Surrogate-model predictions

| Formula | Functional | Remark | W_sep [J m⁻²] |
|---|---|---|---|
| Pnma SrSnO3(001) on Pbam Bi2Al4O9(010) | ML-r2SCAN+rVV10 | - | 0.64 |
| cubic Cu3TaS4 (110)/C-type Dy2O3 (110) interface | ML-r2SCAN+rVV10 | - | 1.04 |
| tetragonal SrO2 (001)/cubic AlAs (100) interface | ML-r2SCAN+rVV10 | - | 1.37 |
| Mo(110) on W-ended W2B(001) (CuAl2 structure) | ML-r2SCAN+rVV10 | this method has passed no lab check, and failed one on pairs that react | 6.2 |
| Au (001)/B-terminated ScB2 (0001) | ML-r2SCAN+rVV10 | this method has passed no lab check, and failed one on pairs that react | 3.07 |
| cubic YPt3 (110)/cubic LaNi2 (110) interface | ML-r2SCAN+rVV10 | - | 3.98 |
| Ca(111) on ZrN(110) (rock salt structure) | ML-r2SCAN+rVV10 | this method has passed no lab check, and failed one on pairs that react | 2.45 |
| R-3m RbErO2(10-14) on Pm-3m Sr3BiN(110) | ML-r2SCAN+rVV10 | - | 0.66 |
| Fm-3m PtSn2(111) on Fm-3m HgF2(110) | ML-r2SCAN+rVV10 | this method failed a lab check: work of separation | 1.46 |
| orthorhombic SrN6 (011)/orthorhombic LaInO3 (001) interface | ML-r2SCAN+rVV10 | - | 1.19 |
| B2 TiTc (110)/cubic Laves phase YPt2 (110) interface | ML-r2SCAN+rVV10 | - | 4.05 |
| orthorhombic Cu2SnTe3 (101)/fluorite-type DyH2 (111) interface | ML-r2SCAN+rVV10 | - | 1.27 |
| F-43m ZnTe(110) on Fm-3m Rb2TeCl6(110) | ML-r2SCAN+rVV10 | - | 0.32 |
| rhombohedral Bi2Se3 (0001)/orthorhombic ThS2 (001) interface | ML-r2SCAN+rVV10 | - | 0.53 |
| cubic ScAl3 (100)/monoclinic CuNbO3 (110) interface | ML-r2SCAN+rVV10 | this method failed a lab check: work of separation | 1.94 |
| L21 Co2FeAl (110)/rhombohedral NaInSe2 (01-12) interface | ML-r2SCAN+rVV10 | this method failed a lab check: work of separation | 1.48 |
| Sc (0001)/Ti-terminated Ti3AlC2 (0001) | ML-r2SCAN+rVV10 | this method has passed no lab check, and failed one on pairs that react | 3.11 |
| cubic Laves phase ScNi2 (111)/hexagonal Li3As (0001) interface | ML-r2SCAN+rVV10 | this method failed a lab check: work of separation | 1.71 |
| cubic FeNi3 (110)/tetragonal Ba3SiO5 (001) interface | ML-r2SCAN+rVV10 | this method failed a lab check: work of separation | 1.25 |
| hexagonal MoC (10-10)/L12 NbRh3 (111) interface | ML-r2SCAN+rVV10 | - | 5.27 |
| marcasite-type CuSe2 (101)/tetragonal V8N (110) interface | ML-r2SCAN+rVV10 | - | 4.29 |
| orthorhombic Ti6Ge5 (010)/trigonal SrZn2P2 (10-11) interface | ML-r2SCAN+rVV10 | this method failed a lab check: work of separation | 1.01 |
| cubic ThN (111)/hexagonal SrAg5 (0001) interface | ML-r2SCAN+rVV10 | - | 2.47 |
| P63/mmc Ti(0001) on F-43m SiC(110) | ML-r2SCAN+rVV10 | this method failed a lab check: work of separation | 5.04 |